A fitted model's guesses.

Compound, Symmetry, Case, Theory, Remark, Result
ZrAg2Cs2Te4, "C222, no. 21", V_Te center, ML-DD-RSH-CAM, further charges may be stable, ε(0/-1) − E_v 2.3 eV
BaxPb1−xTiO3 (x = 0.5)/KTaO3 interface on a (001) Sr0.5Pb0.5HfO3 substrate, -, -, an ML model of a dielectric-dependent hybrid + SOC, this method failed a lab check, CBM of the second layer relative to the first layer 0.3 eV
SnBa6Sb4O18, "R-3m, no. 166", "La_Ba center, at the defect's most favorable μ limit", ML-r2SCAN with HSE06 band edges, further charges may be stable, defect formation energy at mid-gap -0.7 eV
amorphous 47.6MgO·15.9Y2O3·30.5SiO2·6.1Al2O3, -, -, ML-HSE06, a learned potential made the glass, predicted bandgap energy with band tails included 5.3 eV
Ge3AsTe6, "P21/m, no. 11", -, ML-r2SCAN+rVV10, -, predicted energy gap 0.0 eV
fluorite-type PtIn2(110) on tetragonal Zr3GeO8(001), -, -, ML-r2SCAN+rVV10 with HSE06 band edges, this method failed a lab check, electron injection barrier 1.4 eV
Zr2HfCeSr2Ba2S12, "P-1, no. 2", -, ML-r2SCAN, -, r2SCAN electronic dielectric constant 6.9
ZrSiTe contact to SnO monolayer, -, -, ML-r2SCAN+rVV10 with HSE06 band edges, this method failed a lab check, electron injection barrier 2.2 eV
Fm-3m Au(100) on F-43m InP(110), -, -, ML-r2SCAN+rVV10 with HSE06 band edges, this method failed a lab check, electron injection barrier 0.5 eV
a-Ga12Ge28As13Te35Se12, -, -, ML-r2SCAN+D3, a learned potential made the glass, formation energy -0.1 eV per atom
TiZnO4, "I4122, no. 98", "interstitial Zn diffusion, ion charge: 2, path: the easiest", ML-r2SCAN on a learned potential's paths, -, diffusion barrier 0.4 eV
GaAs0.1875Sb0.8125/Al0.5625Ga0.4375As0.3125Sb0.6875 on InP(001), -, -, ML-HSE06 + SOC, this method failed a lab check, VBM of the first layer relative to the second layer 0.4 eV